Approximate values from a learned model

BaCa3Te4 (P6_3/mmc, #194) / ML-r2SCAN+rVV10 / universal anisotropy index 0.233
C15H10CsSrO5 (P21) / ML-r2SCAN+rVV10 / universal anisotropy index 2.56